Machine-learning estimates, not calculations

We ran ML-HSE06 on a complex of O occupying one Se site and the Cu_W substitutional defect at nearest-neighbour separation in 2H-WSe2 (P63/mmc) and found that its binding energy (positive if they attract) (Cu_W(0) + O_Se(0) → Cu_W–O_Se(0)) is 0.29 eV. We ran ML-estimated HSE06 on substitutional P on the In site next to substitutional Li on the Ga site in CuAu-I ordered InGaAs2 (an ordered alloy) and found that its neutral-state association energy is 2.12 eV. We ran surrogate HSE06 on a complex of a C_O substitution and fluorine replacing an oxygen atom in rutile SnO2 (P42/mnm) and found that its binding energy of the +7 complex is -1.66 eV. We ran ML-estimated HSE06 on substitutional I on the O site and Zr occupying one Si site on neighbouring sites in sinoite (Si2N2O) and found that its binding energy (positive if they attract) (I_O(-1) + Zr_Si(0) → I_O–Zr_Si(-1)) is 1.3 eV. We ran surrogate HSE06 on I on N's site next to Sn on Si's site in beta-Si3N4 and found that its binding energy evaluated at the conduction band's bottom is 0.35 eV. We ran ML-predicted HSE06 on a nearest-neighbor pair of Ti in place of one Al atom and substitutional Fe on the Al sublattice in α-Al2O3 and found that its fixed-charge binding energy (q = -1) is 0.32 eV. We ran ML-predicted HSE06 on the B_Ga-V_Ga pair in 3C-GaP and found that its binding energy (positive if they attract) (between neutral defects) is 0.14 eV. When one Re atom in place of a host In atom with the Sn_In substitutional defect as its nearest neighbour in bixbyite In2O3 is calculated with estimated HSE06, the binding energy of the pair in charge state +5 is -1.37 eV. We ran surrogate HSE06 on a complex of an interstitial Fe atom and Ca at a site normally held by Ga at nearest-neighbour separation in alpha-GaN and found that its charge-neutral pair binding energy is 3.04 eV. We ran estimated HSE06 on the Al_Zr-In_Zr complex in monoclinic ZrO2 (P21/c) and found that its binding energy (positive if they attract) (Al_Zr(+1) + In_Zr(0) → Al_Zr–In_Zr(+1)) is 1.46 eV. When a complex of the Y_La substitutional defect and Re at a site normally held by La at nearest-neighbour separation in hexagonal La2O3 (P-3m1) is calculated with surrogate HSE06, the binding energy associated with Re_La(-3) + Y_La(-1) → Re_La–Y_La(-4) is 0.17 eV. We ran ML-HSE06 on the 1NN complex of Be at an interstitial site with Zr substituting for Al in wurtzite AlN (P63mc) and found that its binding energy (positive if they attract) (Fermi level at the valence band's top) is -1 eV. We ran ML-estimated HSE06 on the 1NN complex of a single Na interstitial with one Fe atom in an interstitial position in cuprite Cu2O and found that its fixed-charge binding energy (q = +2) is -0.44 eV. When an extra Ni atom between lattice sites adjacent to Ta on the W sublattice in bulk 2H-WS2 is calculated with ML-estimated HSE06, the binding energy, neutral complex from neutral partners is 1.25 eV. We ran ML-predicted HSE06 on substitutional Ga on the B sublattice next to Li in place of one B atom in cubic BN and found that its defect-pair binding energy for Ga_B(0) + Li_B(+1) → Ga_B–Li_B(+1) is 0.41 eV. We ran estimated HSE06 on the C_In-Ti_In complex in zinc-blende InP and found that its binding energy (positive if they attract) (Fermi level at the valence band's top) is -0.07 eV. When phosphorus substituting for hafnium beside a carbon atom occupying an oxygen site in monoclinic HfO2 (P21/c) is calculated with estimated HSE06, the binding energy (positive if they attract) (C_O(+6) + P_Hf(+1) → C_O–P_Hf(+7)) is 0.36 eV. We ran ML-HSE06 on the La_Hf-Y_Hf pair in hafnon (HfSiO4) and found that its binding energy with pair and constituents neutral is 0.31 eV. We ran ML-estimated HSE06 on the nearest-neighbour configuration of substitutional C on the Ti site and Al substituting for Ti in anatase (TiO2) and found that its binding energy (positive if they attract) (Al_Ti(0) + C_Ti(+1) → Al_Ti–C_Ti(+1)) is 0.71 eV. When the F_Si-Li_i complex in zinc-blende SiGe (an ordered alloy) is calculated with ML-predicted HSE06, the charge-conserving binding energy for F_Si(-1) + Li_i(+1) + e⁻ → F_Si–Li_i(-1) is 1.33 eV. When Te on Si's site next to interstitial Mn in Si-I is calculated with ML-estimated HSE06, the reaction energy gain for Te_Si(+1) + Mn_i(+1) → Te_Si–Mn_i(+2) is 0.26 eV. When Hf on Y's site next to Mo on Y's site in C-type Y2O3 is calculated with surrogate HSE06, the binding energy, neutral complex from neutral partners is 0.65 eV. We ran ML-predicted HSE06 on a Cr interstitial beside a Br_O substitution in rhombohedral LaAlO3 and found that its energy lowering upon pairing, Br_O(+1) + Cr_i(+4) → Br_O–Cr_i(+5) is -0.4 eV. When substitutional Al on the Zr site adjacent to an interstitial Co atom in Hf0.5Zr0.5O2 in hafnia's polar orthorhombic form, with Hf and Zr in alternate (001) planes is calculated with estimated HSE06, the binding energy for Al_Zr(-1) + Co_i(-1) → Al_Zr–Co_i(-2) is 0.33 eV. We ran ML-HSE06 on a copper atom at an interstitial site beside a Na_B substitution in cubic BAs (F-43m) and found that its binding energy (positive if they attract) (Na_B(0) + Cu_i(+1) → Na_B–Cu_i(+1)) is 0.86 eV. When Cl on C's site next to interstitial C in C (Fd-3m) is calculated with ML-estimated HSE06, the reaction energy gain for Cl_C(0) + C_i(-1) → Cl_C–C_i(-1) is 6.47 eV. When the 1NN complex of As occupying one Si site with substitutional Ga on the C site in 4H-SiC is calculated with ML-estimated HSE06, the binding energy (attraction positive) for As_Si(+1) + Ga_C(0) → As_Si–Ga_C(+1) is 0.62 eV. We ran surrogate HSE06 on a Lu atom occupying a Zn site next to Ta on the Zn site in zinc-blende ZnSe (F-43m) and found that its binding energy (positive if they attract) (Lu_Zn(+1) + Ta_Zn(-1) → Lu_Zn–Ta_Zn(0)) is 0.5 eV. We ran surrogate HSE06 on the In_Mo-H_i complex in molybdenite (MoS2) (P63/mmc) and found that its binding energy associated with In_Mo(-1) + H_i(+1) → In_Mo–H_i(0) is 0.71 eV. When a complex of a F_O substitution and an Y_Si substitution in α-quartz SiO2 (P3221) is calculated with ML-estimated HSE06, the binding energy associated with F_O(+1) + Y_Si(0) → F_O–Y_Si(+1) is 1.88 eV. We ran estimated HSE06 on substitutional Re on the Ge site next to B occupying one Ge site in diamond-cubic Ge (Fd-3m) and found that its defect-pair binding energy for B_Ge(-1) + Re_Ge(+3) → B_Ge–Re_Ge(+2) is 0.63 eV. We ran surrogate HSE06 on Ge at a site normally held by Zn paired with Hf on the In sublattice at nearest-neighbour distance in crystalline InGaZnO4, with Ga and Zn ordered in rows and found that its binding energy (positive if they attract) (Ge_Zn(+2) + Hf_In(+1) → Ge_Zn–Hf_In(+3)) is -0.46 eV.